Predictions of a model fitted to DFT.

Formula; Space group; Case; Functional; Electron work function [eV]
HfN₂V; C2/m, #12; (2 0 1̄) face; ML-DFT (PBEsol); 2.82
AgNb₃; P6₃/mmc, #194; (0001) face; ML-DFT (r2SCAN); 4.30